# Predictions of a model fitted to DFT for materials that may not exist (not first-principles results)

At the ML-r²SCAN+U level, CaCoO8W2 (space group #2) shows a formation energy of -2.35 eV per atom. At the ML-HSE06 level, Ba3InN3 (space group #176) shows an estimated band gap of 0.92 eV. According to ML-r2SCAN, In0.55Si0.36Sc0.09O1.68 glass (remark: a learned potential made the glass) has a static dielectric constant of 11.3. According to ML-r2SCAN, Sc2CoPtC (space group P4/mmm) has a formation energy of -0.74 eV per atom. According to ML-r²SCAN+rVV10, Ca2Fr2PaS4 (space group #2) has a hole mass of 8.4 m_e. At the ML-RPBE level, the (10-11) surface of SnSb2Te3 (space group P-3m1) shows an adsorption energy of H by RPBE of 0.34 eV. According to ML-r2SCAN, the (011) surface of BaYCuS3 (space group Imm2) has a surface energy of 0.58 J/m². According to ML-r2SCAN, a dilute Al solute in Pt (space group Fm-3m) has a heat of solution from its element of -2.96 eV. According to ML-r2SCAN, Si in dilute solid solution in body-centered cubic vanadium has a heat of solution from its element of -1.56 eV. According to ML-r²SCAN+rVV10 with HSE06 band edges, a Se vacancy in BeHgSe2 (space group #122) (remark: further charges may be stable) has a transition level above valence band (0/-1) of 1.74 eV. At the ML-r²SCAN+rVV10 with HSE06 band edges level, the monolayer SnSe/Td-MoTe2 interface (remark: this method failed a lab check) shows an electron barrier of 1.36 eV. At the ML model of a dielectric-dependent hybrid + SOC level, the LaScO3/SrZr0.5Hf0.5O3 heterojunction, strained to Ba0.5Pb0.5TiO3 (001) (remark: this method failed a lab check) shows a hole barrier from the first layer into the second of 0.58 eV.